Surrogate-model predictions

Formula; Space group; System; Theory; Remark; Result
bixbyite scandia; -; Ta substituting for Sc paired with Ta substituting for Sc; estimated hybrid DFT (HSE06); shallow levels aren't counted; charge-state transition level (+/0) referenced to the VBM 4.69 eV
HfZrO4; Pc; As on O's site next to N on O's site, an ordered alloy; ML-hybrid DFT (HSE06); shallow levels aren't counted; charge-state transition level (8+/6+) referenced to the VBM 0.77 eV
diamond (carbon); -; substitutional Bi paired with the Ni interstitial; surrogate hybrid DFT (HSE06); shallow levels aren't counted; charge-state transition level (-/2-) referenced to the VBM 5.16 eV
4H-silicon carbide; -; Be substituting for C paired with Ga substituting for Si; ML-predicted hybrid DFT (HSE06); shallow levels aren't counted; charge-state transition level (0/-) referenced to the VBM 0.97 eV